Estimates for ideal, clean interfaces

Sr(111) on Al2O3(11−20) (corundum structure)
functional: surrogate r2SCAN+rVV10
remark: this method failed a lab check: a work of adhesion's change between two substrates
work of separation: 1.25 J/m²

Al(111) with a Ti₅Al₂C₃(0001) overlayer
functional: surrogate r2SCAN+rVV10
work of separation: 3.49 J/m²

Co₂Si(001) with a CrB(021) overlayer
functional: surrogate r2SCAN+rVV10
work of separation: 5.65 J/m²

Pm-3m Ti3InN(111) on Pm-3m Ti3AlN(110)
functional: surrogate r2SCAN+rVV10
work of separation: 3.76 J/m²

Ru₂B₃(101̄1) with a ZrRu(110) overlayer
functional: surrogate r2SCAN+rVV10
work of separation: 4.73 J/m²

Co₂Al₉(011) with a CoGe₂(110) overlayer
functional: surrogate r2SCAN+rVV10
work of separation: 2.91 J/m²

FeSi(100) with an In(001) overlayer
functional: surrogate r2SCAN+rVV10
remark: this method failed a lab check: work of separation
work of separation: 2.25 J/m²

Pt(001)/V-terminated A15-structured V₃Si(001)
functional: surrogate r2SCAN+rVV10
remark: this method has passed no lab check, and failed one on pairs that react
work of separation: 5.93 J/m²

orthorhombic SrZrO₃(010) with a HfIr₃(100) overlayer
functional: surrogate r2SCAN+rVV10
remark: this method failed a lab check: work of separation
work of separation: 2.88 J/m²

SrHfO₃(001) with a BaSrTi₂O₆(100) [perovskite (110)] overlayer
functional: surrogate r2SCAN+rVV10
work of separation: 2.94 J/m²

AgI(111)B with a Be(0001) overlayer
functional: surrogate r2SCAN+rVV10
remark: this method failed a lab check: work of separation
work of separation: 0.47 J/m²

Cs₂PbCl₆(100) with a bcc W(100) overlayer
functional: surrogate r2SCAN+rVV10
remark: this method failed a lab check: work of separation
work of separation: 0.73 J/m²